Properties predicted by machine learning for materials that may not exist (not calculations):

Compound; Space group; Theory; Maximum plasma frequency [eV]
Hf₄Se; P2/c; ML-r2SCAN; 2.66
Hf2NiAuNb; P4/mmm; ML-r2SCAN; 4.69
Zn₆FeCa₂; P-3m1; ML-r2SCAN; 3.66
Y₁₆Te₁₅; R-3m; ML-r2SCAN; 2.90
Sn₃GaRh₂Ba₂; C2/m; ML-r2SCAN; 4.10
Ir₅Mo₂Mn; Pbam; ML-r2SCAN; 3.79
ordered ScGe₀.₅Si₀.₅; Amm2; ML-r2SCAN; 5.84
Sn₂Zn₂La₂Sr; R-3m; ML-r²SCAN+rVV10; 1.60